{"compound": "NaNdTiO4", "space_group": "P21/m", "system": "at 300 K", "method": "ML-r2SCAN", "heat capacity at constant volume (Cv) [MJ/(m³ K)]": 2.3}
{"compound": "LiZnTiWO6", "space_group": "P-1", "system": "at 300 K", "method": "ML-r2SCAN", "heat capacity at constant volume (Cv) [MJ/(m³ K)]": 3.0}
{"compound": "SrMgGe2O6", "space_group": "C2/m", "system": "at 300 K", "method": "ML-r2SCAN", "heat capacity at constant volume (Cv) [MJ/(m³ K)]": 2.4}
{"compound": "BiYS₃", "space_group": "R3c", "system": "at a temperature of 300 K", "method": "ML-r2SCAN", "heat capacity at constant volume (Cv) [MJ/(m³ K)]": 1.5}